| Formula | Space group | Case | Functional | Remark | Result |
|---|---|---|---|---|---|
| TlGa7Te8Se4 | P1 | - | ML-r2SCAN+rVV10 | - | ΔH_f -0.45 eV per atom |
| Re(0001) (P63/mmc) on a SiO2(101) (I-42d) substrate | - | - | ML-r2SCAN+rVV10 with HSE06 band edges | this method failed a lab check | Φ_Bn 3.23 eV |
| tetragonal BaRh2Ge2 | I4/mmm, No. 139 | - | ML-r2SCAN | - | electrical resistivity at 300 K 20.9 μΩ·cm |
| Ca3Sc2N4 | C2/c | - | ML-HSE06 | - | predicted band gap E_g 2.77 eV |
| Ca0.5Pb0.5SnO3/K0.5Ag0.5NbO3 on SrSnO3(001) | - | - | an ML model of a dielectric-dependent hybrid with spin–orbit coupling | this method failed a lab check | conduction-band edge of K0.5Ag0.5NbO3 above that of Ca0.5Pb0.5SnO3 -0.93 eV |
| TaN-terminated Ta2N(11−21)/Li(110) interface | - | - | ML-r2SCAN+rVV10 | this method failed a lab check | separation work 2.14 J/m2 |
| SrLaSe2F | Pca21 | - | ML-r2SCAN+rVV10 | - | predicted band gap E_g 1.89 eV |
| rhombohedral Rb3Li2Cl5F2 | R3c, No. 161 | - | ML-r2SCAN+rVV10 | - | electron effective mass m* 2.39 m_e |
| Al(100) (Fm-3m) on a Rb2Se3(010) (Cmc21) substrate | - | - | ML-r2SCAN+rVV10 with HSE06 band edges | this method failed a lab check | Φ_Bn 0.32 eV |
| Ag2F(01-11) (P-3m1) on a TiO2(112) (I41/amd) substrate | - | - | ML-r2SCAN+rVV10 with HSE06 band edges | this method failed a lab check | Φ_Bn 0.35 eV |
| non-crystalline ZnO0.469N0.354 | - | - | ML-r2SCAN | a learned potential made the glass | ε_s 14.0 |
| In0.8125Al0.1875As0.1875Sb0.8125/Hg0.125Zn0.125Mg0.75Te on In0.8125Al0.1875Sb(001) | - | - | ML-HSE06 with spin–orbit coupling | this method failed a lab check | valence-band edge of In0.8125Al0.1875As0.1875Sb0.8125 above that of Hg0.125Zn0.125Mg0.75Te 0.99 eV |
| triclinic C4H4N4O | P-1, No. 2 | - | ML-r2SCAN | - | electron effective mass m* 5.8 m_e |
| Cr3C2(100) (Pnma) on an AgYTe2(101) (P-421m) substrate | - | - | ML-r2SCAN+rVV10 with HSE06 band edges | this method failed a lab check | Φ_Bn 0.62 eV |
| Rb9SbSe3 | Pm-3m | neutral Rb vacancy, Rb-rich | ML-r2SCAN+rVV10 | - | formation energy E_f 0.97 eV |
| orthorhombic CsMgGaF6 | Imma, No. 74 | - | ML-r2SCAN | without LO-TO splitting | maximum zone-center phonon frequency (no LO-TO splitting) 611 cm⁻¹ |
| CdO/Cd0.125Mg0.875Te on Hg0.5Cd0.5Te(001) | - | - | ML-HSE06 with spin–orbit coupling | this method failed a lab check | valence-band edge of CdO above that of Cd0.125Mg0.875Te 0.28 eV |
| monoclinic Gd2NbO5 | P21/c, No. 14 | Nb vacancy (V_{Nb}) diffusion, ion charge: 3, path: the easiest | ML-r2SCAN on a learned potential's paths | - | diffusion barrier 2.38 eV |
| PdTi5S10 | P-1 | - | ML-r2SCAN | - | incompressibility 54 GPa |
| a-Co79B15Ca6 | - | - | ML-r2SCAN | a learned potential made the glass | formation energy 0.06 eV per atom |
| SrGe on an InP(110) substrate | - | - | ML-r2SCAN with HSE06 band edges | this method failed a lab check | Φ_Bn 0.11 eV |
| amorphous Fe39Zr25P36 | - | - | ML-r2SCAN | a learned potential made the glass | formation energy -0.63 eV per atom |
| NbP(001) (I41md) on Ba3V2O8(0001) (R-3m) | - | - | ML-r2SCAN+rVV10 | this method failed a lab check | ideal work of separation (W_sep) 1.08 J/m2 |
| Hf4CuIn | P4/mmm | - | ML-r2SCAN | - | plasma energy 3.47 eV |